Machine-learning estimates, not calculations

At the ML-estimated r²SCAN+rVV10 level, P63/mmc TlInS2(0001) on P42/mnm ZnF2(100) shows a work of separation W_sep of 0.27 J/m².

According to ML-estimated r²SCAN+rVV10, the orthorhombic SrCaSn(100)/orthorhombic MgGeN₂(100) interface has a work of separation W_sep of 1.53 J/m².